- BaSr3Zr4O12 [Pm]: ML-DFT-r2SCAN low-frequency dielectric constant 40
- BeSnN2 [Pna21]: ML-DFT-r2SCAN low-frequency dielectric constant 12
- Cu6TiO8 [I422]: ML-r²SCAN+rVV10 low-frequency dielectric constant 15
- SnGe2S6 [C2/c]: ML-r²SCAN and r²SCAN+rVV10 low-frequency dielectric constant 9
- Y2CoTiO6 [P21/c]: ML-r²SCAN+U and HSE06 low-frequency dielectric constant 24
- Sb2O2(TeO3) [P1]: ML-r²SCAN+rVV10 low-frequency dielectric constant 21
- RbK2InAs2 [Pbcm]: ML-r²SCAN and r²SCAN+rVV10 low-frequency dielectric constant 13
- Sr2Hg3Bi2TeO11 [R3]: ML-DFT-r2SCAN low-frequency dielectric constant 22
- BaWO4 [I41/a]: ML-r²SCAN+U low-frequency dielectric constant 9
- MgSc2GeO6 [R3]: ML-DFT-r2SCAN low-frequency dielectric constant 15
- ZnVOF5 [P-1]: ML-r²SCAN+U and PBEsol+U low-frequency dielectric constant 7
- RbK2Ho(AsO4)2 [P-3m1]: ML-DFT-r2SCAN low-frequency dielectric constant 10
- Al2V3P3Ru2O22 [R-3c]: ML-r²SCAN and HSE06 low-frequency dielectric constant 9
- La3Y2Bi5Se10S5 [P-1]: ML-DFT-r2SCAN low-frequency dielectric constant 41
- Sn3Sr2O7 [Cmc21]: ML-r²SCAN+U and HSE06 low-frequency dielectric constant 19
- Li7Nb7Mo2O27 [Pc]: ML-DFT-r2SCAN low-frequency dielectric constant 43